Values estimated by a neural network (not first-principles results)

| Crystal | Space group | Functional | Remark | Result |
|---|---|---|---|---|
| Pb solute in Ir at 900 K | - | ML-r2SCAN | - | grain boundary segregation free energy -1.27 eV |
| amorphous Si88Y12 oxynitride with 17% N | - | ML-HSE06 | a learned potential made the glass | predicted energy gap including band tails 4.86 eV |
| CuCo2C2(010) | #51 | ML-r2SCAN | - | surface energy σ 1.70 J/m^2 |
| Si covered by a-Hf0.7Sc0.3O1.85 | - | ML-r2SCAN with hybrid band edges | a learned potential made the glass; this method failed a lab check | conduction band offset (insulator relative to the semiconductor) 1.53 eV |
| amorphous Sb33La15Se52 | - | ML-r2SCAN with HSE06's shift | a learned potential made the glass; this method failed a lab check | predicted Tauc optical gap 1.33 eV |
| Ni2MnTi3V6O24 | #146 | ML-r2SCAN+U | - | shear elastic modulus 51 GPa |
| Al(111)/Y2Ti2O7(110) interface | - | ML-r2SCAN+rVV10 with HSE06 band edges | this method failed a lab check | n-type Schottky barrier 0.48 eV |
| AuCu2SbSe4(101) | #121 | an ML model of the study of adsorption in HSE06 (starting from r2SCAN's structures) | - | HSE06 ΔE_ads(S) 0.63 eV |